Estimated by a model fitted to DFT

ML-r2SCAN+rVV10 gives Fm-3m ZrN(100) on Pnma Co2Si(100) a work of separation of 4.14 J/m².